- SrBa3SnN4 (I41/a): ML-DFT-HSE06 estimated band gap 2.00 eV
- In3SnSe6 (P21/m): ML-DFT-HSE06 estimated band gap 0.00 eV